Surrogate-model predictions

| Crystal | Space group | System | Method | Result |
|---|---|---|---|---|
| diamond (C) | - | N replacing a C atom paired with Te at a C site | surrogate HSE06 | reaction energy gain for N_C(-1) + Te_C(0) → N_C–Te_C(-1) 2.86 eV |
| monoclinic HfO2 | P21/c | Br_O-Na_i pair | ML-HSE06 | binding energy with the Fermi level at the host's own trapped hole's level -0.37 eV |
| 4H-SiC | - | nearest-neighbor pair of a Sc_Si substitution and a F_Si substitution | ML-estimated HSE06 | binding energy (positive if they attract) (Fermi level at the valence band's top) 1.33 eV |
| α-Al2O3 | - | extra H atom between lattice sites as a nearest neighbour of As at a site normally held by Al | ML-predicted HSE06 | binding energy evaluated at mid-gap 0.75 eV |
| elemental silicon | - | interstitial Ni complexed with interstitial vanadium | estimated hybrid DFT (HSE06) | E_bind (positive = bound) for neutral defects 0.42 eV |
| hafnon (HfSiO4) | - | Mn on the Si sublattice and one K atom in an interstitial position side by side | ML-HSE06 | binding energy (positive if they attract) (Mn_Si(0) + K_i(+1) → Mn_Si–K_i(+1)) 0.4 eV |
| zinc-blende GaAs | - | Cd_Ga-Ni_i complex | estimated HSE06 | binding energy (positive if they attract) (Cd_Ga(-1) + Ni_i(+2) → Cd_Ga–Ni_i(+1)) 0.78 eV |
| beta-Si3N4 | - | Y on Si's site next to a vacancy of Si | ML-estimated HSE06 | binding energy associated with Y_Si(0) + v_Si(0) → Y_Si–v_Si(0) 2.53 eV |